Machine-learning estimates, not calculations

Formula & Symmetry & System & Method & Result \\
\hline
monoclinic ZrO2 & P21/c & F on O's site next to interstitial O & surrogate hybrid DFT (HSE06) & binding energy (positive if they attract) (between neutral defects) 2.69 eV \\
2H-MoS2 & P63/mmc & Ca on Mo's site next to Sn on Mo's site & ML-hybrid DFT (HSE06) & binding energy (positive if they attract) (Ca_Mo(0) + Sn_Mo(0) → Ca_Mo–Sn_Mo(0)) 0.78 eV \\
diamond-cubic germanium & - & complex formed by a substitutional P dopant and Fe at an interstitial site & ML-estimated hybrid DFT (HSE06) & binding energy (positive if they attract) (P_Ge(+1) + Fe_i(0) → P_Ge–Fe_i(+1)) 0.06 eV \\
beta-gallium sesquioxide & C2/m & complex formed by Cr at an interstitial site and interstitial O & surrogate hybrid DFT (HSE06) & binding energy (positive if they attract) (Cr_i(+1) + O_i(0) → Cr_i–O_i(+1)) 1.38 eV \\
sapphire (aluminum(III) oxide) & - & complex formed by As substituting for Al and La substituting for Al & ML-predicted hybrid DFT (HSE06) & binding energy (positive if they attract) (Fermi level at mid-gap) 0.32 eV \\
periclase (magnesium monoxide) & - & complex formed by Hf substituting for Mg and an O-site vacancy & surrogate hybrid DFT (HSE06) & binding energy (positive if they attract) (between neutral defects) 0.94 eV \\
A-type lanthanum sesquioxide & - & complex formed by Nb substituting for La and C at an interstitial site & ML-predicted hybrid DFT (HSE06) & binding energy (positive if they attract) (Fermi level at mid-gap) 0.36 eV \\
tetragonal strontium titanium trioxide & I4/mcm & complex formed by I substituting for O and P substituting for O & surrogate hybrid DFT (HSE06) & binding energy (positive if they attract) (I_O(+1) + P_O(+5) → I_O–P_O(+6)) 0 eV \\
wurtzite zinc monoxide & - & complex formed by N substituting for O and interstitial O & surrogate hybrid DFT (HSE06) & binding energy (positive if they attract) (N_O(0) + O_i(+1) → N_O–O_i(+1)) 1.39 eV \\
3C-carborundum & F4̄3m & complex formed by Be substituting for Si and Bi substituting for C & estimated hybrid DFT (HSE06) & binding energy (positive if they attract) (Be_Si(0) + Bi_C(+2) → Be_Si–Bi_C(+2)) 2.85 eV \\
monoclinic HfO2 & P21/c & interstitial C next to interstitial F & estimated hybrid DFT (HSE06) & binding energy (positive if they attract) (C_i(-3) + F_i(-1) → C_i–F_i(-4)) -0.18 eV \\
2H-WSe2 & P63/mmc & O on Se's site next to Zn on W's site & surrogate hybrid DFT (HSE06) & binding energy (positive if they attract) (Fermi level at the valence band's top) 0.41 eV \\